Estimates, from a fitted model

# ML-estimated transverse sound velocity v_T [km·s⁻¹]; ML-estimated highest phonon frequency [cm-1]; ML-estimated thermal conductivity λ [W/(m K)]; ML-estimated θ_D [kelvins]
SrMgTi2O6, 4.95 777 4.0 590
GdFe0.05In0.95O3, 2.93 628 6.0 402
CeTb2Rb3Se6, 2.01 197 1.2 204
BiBr4, 1.07 206 0.47 107
thulium sesquitelluride, 1.85 158 1.5 190
GeNTa, 3.39 569 24 449
AlMgLa, 2.79 279 2.6 309
GeBiTe3 (R-3), 1.50 261 0.74 163
Mg2Si0.49Sn0.3Al0.2Bi0.01, 3.73 301 3.8 433
Lu2Be, 2.07 328 16 229
Ag3Al3TiBaSe9, 1.87 413 0.40 199
Sb3Cl10F9, 1.40 637 1.4 150
molybdenum monocarbide, 5.1 591 130 756
Sc0.49Ca0.51P2, 3.80 438 3.3 413
SnSi3Te4, 1.75 356 1.3 194
FeLiSiO4, 4.13 992 5.4 639